Approximate values from a learned model for known or invented materials

According to an ML model of a dielectric-dependent hybrid + spin-orbit coupling, Sr0.5Ca0.5SnO3/Sr0.5Pb0.5Zr0.5Hf0.5O3 on SrTiO3(001) (remark: this method failed a lab check) has a CBM of Sr0.5Pb0.5Zr0.5Hf0.5O3 relative to Sr0.5Ca0.5SnO3 of 0.75 eV.